Neural-network predictions for possibly hypothetical materials

Calculations on GeRu2O6 [P2/c] with ML-r²SCAN+U yield a bulk modulus of 251 GPa.
Calculations on K2Zn2ZrOS4 [C2/m, no. 12] with ML-r2SCAN meta-GGA yield a bulk modulus of 41.4 GPa.
Calculations on Nb36OsSi23 [Pmm2, no. 25] with ML-r2SCAN meta-GGA yield a bulk modulus of 205 GPa.
Calculations on TaMnCr2MoPt [I4mm, no. 107] with ML-r2SCAN meta-GGA yield a bulk modulus of 184 GPa.
Calculations on La2PdS5 [Pbam, no. 55] with ML-r2SCAN meta-GGA yield a bulk modulus of 82 GPa.
With ML-r²SCAN+D4, we obtain for AlInGa4P6 [C2/m, no. 12] a bulk modulus of 84 GPa.
With ML-r2SCAN meta-GGA, we obtain for Mg2BeCd7S10 [C2/m, no. 12] a bulk modulus of 67 GPa.
With ML-r2SCAN meta-GGA, we obtain for Ti13Nb2Cu3C2N6 [P63/mmc] a bulk modulus of 197 GPa.
With ML-r2SCAN meta-GGA, we obtain for Ti2Mo3Si4 [P2_1/c, no. 14] a bulk modulus of 208 GPa.
With ML-r²SCAN+rVV10, we obtain for K4Cu2SbAs [Amm2, no. 38] a bulk modulus of 22.6 GPa.
With ML-r2SCAN meta-GGA, we obtain for YPa11N16 [Pm, no. 6] a bulk modulus of 203 GPa.
With ML-r2SCAN meta-GGA, we obtain for VW2Mo3 [Cmmm, no. 65] a bulk modulus of 278 GPa.
Calculations on Rb2UO4 [C2/m, no. 12] with ML-r²SCAN+rVV10 yield a bulk modulus of 55 GPa.
Calculations on RuNb2O6 [Pbcn, no. 60] with ML-r²SCAN+U yield a bulk modulus of 206 GPa.
Calculations on Ni4Te3Se [P-6m2, no. 187] with ML-r2SCAN meta-GGA yield a bulk modulus of 97 GPa.
With ML-r2SCAN meta-GGA, we obtain for YNi4Si2 [Cmmm, no. 65] a bulk modulus of 164 GPa.